Surrogate-model predictions

| crystal | method | ideal work of separation [J m⁻²] |
|---|---|---|
| Pm-3n Mo3Si (110) with a P63/mmc PtSb (10-11) overlayer | ML-estimated r2SCAN+rVV10 | 3.89 |
| P6422 TaSi2 (10-11) with a Fm-3m Co (110) overlayer | ML-estimated r2SCAN+rVV10 | 4.95 |
| Fm-3m Ca(100) on Pm-3n Nb3Sn(100) | ML-estimated r2SCAN+rVV10 | 1.92 |
| P63/m Nb3Te4(10-10) on P63/mmc Lu(10-10) | ML-estimated r2SCAN+rVV10 | 2.23 |